Machine-learning estimates

ML-r2SCAN+rVV10 run on melt-quenched amorphous hafnium-oxygen-hydrogen (92 at.% Hf, 4 at.% O and 4 at.% H, 2.188 g/cc) (remark: a learned potential made the glass) finished: formation energy per atom = 0.0 eV per atom